Mo-Ga-Al compound Mo2Ga4Al3 (C2/m), (001) surface by ML-RPBE → hydrogen adsorption energy calculated with the RPBE functional -0.2 eV
ZrTaNi2 (Fm-3m), (110) surface by ML-RPBE → ΔE_ads(OH) at the RPBE level -1.7 eV
V2O5 (Pnma), (100) surface by ML-r2SCAN → E_ads of H2O (r2SCAN) -0.7 eV
Mg-Pd-Cd compound MgPd2Cd3 (Cmcm), (010) surface by ML-r2SCAN → energy of sulfur adsorption with the regularized-restored SCAN (r²SCAN) functional -1.2 eV
EuGd2Se4 (I-42d), (001) surface by an ML model of the study of adsorption in HSE06+D4 (starting from r2SCAN+rVV10's structures) → S adsorption energy (HSE06+D4) -1.1 eV
Nb-Mn-Pd compound NbMnPd6 (P4/mmm), (201) surface by ML-RPBE → hydrogen adsorption energy calculated with the RPBE functional -0.4 eV
BeTe (F-43m), (110) surface by ML-RPBE → hydrogen adsorption energy calculated with the RPBE functional 1.3 eV
Ti-In compound TiIn2 (C2/m), (001) surface by ML-RPBE → ΔE_ads(OH) at the RPBE level -0.3 eV
Mg3Cu3Sn3H2 (P-62m), (30-32) surface by ML-RPBE → oxygen adsorption energy calculated with the RPBE functional -0.5 eV
La-Ir-Ag compound La6Ir3Ag (Cm), (20-1) surface by ML-r2SCAN → energy of oxygen adsorption with the regularized-restored SCAN (r²SCAN) functional -2.8 eV
Zr5CuGe5C8 (R-3m), (10-14) surface by ML-r2SCAN → energy of hydrogen adsorption with the regularized-restored SCAN (r²SCAN) functional -0.8 eV
WZr2Al4C6 (tungsten zirconium aluminum carbide) (R-3m), (0001) surface by an ML model of the study of adsorption in HSE06 (starting from r2SCAN's structures) → E_ads(H) from HSE06 -0.6 eV
ScZrN2 (scandium zirconium nitride) (R-3m), (10-14) surface by an ML model of the study of adsorption in HSE06 (starting from r2SCAN's structures) → HSE06 adsorption energy of OH -1.1 eV
CuC5 (copper carbide) (Cmcm), (021) surface by ML-BEEF-vdW, on RPBE's structures → ΔE_ads of H* (DFT, BEEF-vdW) -0.1 eV
Cr-Ru-In compound CrRu3In2 (Cmmm), (021) surface by ML-RPBE → ΔE_ads(CO) at the RPBE level -2.0 eV
YSiB2Ru (Fddd), (111) surface by ML-RPBE → nitrogen adsorption energy calculated with the RPBE functional -1.0 eV
Co2TiAl (Fm-3m), (110) surface by ML-RPBE → chlorine adsorption energy calculated with the RPBE functional -1.7 eV
TiMoC2 (titanium molybdenum carbide) (R3m), (11-20) surface by ML-RPBE → ΔE_ads(COOH) at the RPBE level -1.6 eV
Sc-Zn-Al compound ScZnAl2 (Ama2), (311) surface by ML-RPBE → oxygen adsorption energy calculated with the RPBE functional -2.1 eV
Mn-Ru compound Mn5Ru3 (Cmmm), (131) surface by ML-RPBE → ΔE_ads(CO) at the RPBE level -1.8 eV
Ba2Pt5Si (barium platinum silicide) (I4mm), (116) surface by ML-r2SCAN → energy of sulfur adsorption with the regularized-restored SCAN (r²SCAN) functional -2.2 eV
SmTiTe2N (Pmn21), (110) surface by an ML model of the study of adsorption in HSE06+D4 (starting from r2SCAN's structures) → S adsorption energy (HSE06+D4) -0.7 eV
Mn5Cu6 (Immm), (001) surface by ML-BEEF-vdW, on RPBE's structures → ΔE_ads of H* (DFT, BEEF-vdW) -0.3 eV
La3Ni6BiAs2 (lanthanum nickel bismuth arsenide) (Cmmm), (112) surface by an ML model of the study of adsorption in HSE06+D4 (starting from r2SCAN's structures) → HSE06-D4 adsorption energy of OH -1.6 eV